1. CoTiTa2O8 [Cmmm, #65]: ML-r2SCAN+U hole mass 5.6 m_e
2. BaHgMnS3 [Pnma, #62]: ML-DFT-r2SCAN hole mass 3.4 m_e
3. MgZrFe2Bi2 [I-42d, #122]: ML-DFT-r2SCAN hole mass 1.13 m_e
4. Na5MnO6 [C2/m, #12]: ML-DFT-r2SCAN hole mass 6.9 m_e